Ga3Co–a-ZrO2 interface by ML-r2SCAN (remark: a learned potential made the glass) -> unrelaxed interfacial separation energy per unit area 0.8 J/m^2